ML-HSE06+D3 predicts that Gd2Mg2NiCuBi4 (R3m) has an energy of formation of -0.54 eV/atom.
ML-r2SCAN+rVV10 with HSE06 band edges predicts that the zirconium nitride chloride monolayer/iridium oxide (110) interface (remark: this method failed a lab check) has an electron barrier of 1.24 eV.
ML-HSE06 predicts that the (011) surface of ZrGe3O8 (Immm) (from the bulk band edges) has an ionization energy of 9.02 eV.
ML-r2SCAN+rVV10 with HSE06 band edges predicts that the fcc copper(110)/tetragonal silver indium sulfide (101) contact (remark: this method failed a lab check) has an electron barrier of 0.18 eV.